Machine-learning estimates, not calculations

| Compound | Theory | Remark | Interfacial work of separation [J/m2] |
|---|---|---|---|
| Fm-3m Ni(100) on P-6m2 WN(0001) | estimated r2SCAN+rVV10 | - | 6.1 |
| hexagonal CdS (10-10) on cubic RuS2 (100) | estimated r2SCAN+rVV10 | - | 0.76 |
| Ga (010) on a B-terminated ReB2 (0001) substrate | estimated r2SCAN+rVV10 | this method has passed no lab check, and failed one on pairs that react | 1.67 |
| Fddd TiGe2(111) on Cmcm YSi(010) | estimated r2SCAN+rVV10 | - | 2.13 |